Formula & Space group & System & Theory & ω at 50% κ$_{ph}$ accumulation [cm⁻¹] \\
\hline
BaGe3Au2Se2S4 & I222 & at 300 K & ML-r2SCAN+rVV10 & 25.8 \\
CaBaP$_{4}$O$_{12}$ & No. 15 & evaluated at temperature T = 300 K & ML-r²SCAN & 46.4 \\
In$_{3}$Fe$_{2}$RhO$_{9}$ & No. 186 & evaluated at temperature T = 300 K & ML-r2SCAN+U & 60.0 \\
KCaAs & No. 129 & evaluated at temperature T = 300 K & ML-r²SCAN & 62.8 \\
MgCo(CO3)2 & R-3 & at 300 K & ML-r2SCAN+U & 112 \\
CaAl$_{2}$Sn$_{2}$O$_{8}$ & No. 15 & evaluated at temperature T = 300 K & ML-r²SCAN & 58.8 \\
SmHf3UZn3AgO14 & P2 & at 300 K & ML-r²SCAN & 44.1 \\
BiLaTa$_{2}$O$_{8}$ & No. 2 & evaluated at temperature T = 300 K & ML-r²SCAN & 52.3 \\
Fr$_{2}$CuF$_{6}$ & No. 139 & evaluated at temperature T = 300 K & ML-r²SCAN & 28.8 \\
HgP$_{5}$ & No. 5 & evaluated at temperature T = 300 K & ML-r2SCAN+rVV10 & 59.8 \\
BaThP2Se8 & P42/mbc & at 300 K & ML-r2SCAN+rVV10 & 23.1 \\
Sr$_{2}$Y$_{2}$O$_{5}$ & No. 12 & evaluated at temperature T = 300 K & ML-r²SCAN & 61.8 \\